- tetragonal Bi$_2$In$_2$CeLaF$_{22}$ (space group #139): ML-DFT-r2SCAN colour CIELAB (L*) 32.8
- rhombohedral Al$_2$ZnMnSc$_4$ (space group #166): ML-DFT-r2SCAN colour CIELAB (L*) 75.7
- Li5FeNi5Pt (space group Pbcn): ML-DFT-r2SCAN colour CIELAB (L*) 81.9
- Cr3NbTe8 (space group R-3m): ML-r2SCAN+rVV10 colour CIELAB (L*) 67.7
- triclinic YCu$_6$O$_8$ (space group #1): ML-DFT-r2SCAN colour CIELAB (L*) 57.5
- Mg5PdHg4 (space group P4/mmm): ML-DFT-r2SCAN colour CIELAB (L*) 93.7
- tetragonal GaNi$_2$Ti$_5$ (space group #140): ML-DFT-r2SCAN colour CIELAB (L*) 76.5
- rhombohedral Ga$_7$Mn$_2$SrLa$_2$ (space group #166): ML-DFT-r2SCAN colour CIELAB (L*) 81.1
- monoclinic Ir$_4$CaP$_3$ (space group #12): ML-DFT-r2SCAN colour CIELAB (L*) 73.9
- Mn₄UP₂ (space group P4₂/mnm): ML-DFT-r2SCAN colour CIELAB (L*) 77.1
- hexagonal Ta$_3$AsB$_2$ (space group #194): ML-DFT-r2SCAN colour CIELAB (L*) 75.5
- trigonal LuH$_3$: ML-DFT-r2SCAN colour CIELAB (L*) 59.1
- orthorhombic Hf$_5$Sc$_2$B$_4$ (space group #69): ML-DFT-r2SCAN colour CIELAB (L*) 73.3
- monoclinic In$_{11}$MgAg (space group #12): ML-DFT-r2SCAN colour CIELAB (L*) 95.3
- tetragonal GaPt$_2$MgSr (space group #119): ML-DFT-r2SCAN colour CIELAB (L*) 77.0
- orthorhombic Rh$_3$Ag$_{13}$ScCa$_7$ (space group #51): ML-DFT-r2SCAN colour CIELAB (L*) 82.5
- Ba3YS4 (space group Cmmm): ML-r2SCAN+rVV10 colour CIELAB (L*) 32.0
- cubic SnMnNi$_2$ (space group #225): ML-DFT-r2SCAN colour CIELAB (L*) 71.6
- La2Pd6SnSi (space group C2/m): ML-DFT-r2SCAN colour CIELAB (L*) 76.9
- monoclinic Sn$_3$GaIr$_2$Sr$_2$ (space group #8): ML-DFT-r2SCAN colour CIELAB (L*) 72.3
- ScPdGa3 (space group Pnma): ML-DFT-r2SCAN colour CIELAB (L*) 78.9
- monoclinic Rh$_2$Pd$_2$In$_4$LaSr (space group #12): ML-DFT-r2SCAN colour CIELAB (L*) 78.0
- La2In2Sn (space group Cmcm): ML-DFT-r2SCAN colour CIELAB (L*) 75.6
- tetragonal Al$_2$Ga$_9$In (space group #123): ML-DFT-r2SCAN colour CIELAB (L*) 96.6
- Sr5Sc7Ag35Au6 (space group C2): ML-DFT-r2SCAN colour CIELAB (L*) 83.0
- monoclinic Al$_3$MnSc$_4$ (space group #8): ML-DFT-r2SCAN colour CIELAB (L*) 76.9
- hexagonal Sn$_2$Pt$_4$LaCa (space group #187): ML-DFT-r2SCAN colour CIELAB (L*) 72.6
- Sc2NiP (space group Amm2): ML-DFT-r2SCAN colour CIELAB (L*) 75.5
- monoclinic Zn$_4$Pd$_7$Rb$_3$ (space group #12): ML-DFT-r2SCAN colour CIELAB (L*) 74.8
- tetragonal In$_4$IrAl$_3$ (space group #123): ML-DFT-r2SCAN colour CIELAB (L*) 89.1
- orthorhombic AuPt$_2$Hf$_2$ (space group #65): ML-DFT-r2SCAN colour CIELAB (L*) 70.6
- tetragonal OsTaZr (space group #129): ML-DFT-r2SCAN colour CIELAB (L*) 78.8